# Learned estimates of DFT results for possibly hypothetical materials

Sb_Te in ordered Mg₀.₅Cd₀.₅Te₀.₅S₀.₅ (R3m, no. 160) (in the growth regime where the defect forms most readily) was studied in ML-r2SCAN+rVV10 with HSE06 band edges (remark: further charges may be stable), where its formation energy with Fermi level at valence band top (charge 0) equals 1.0 eV.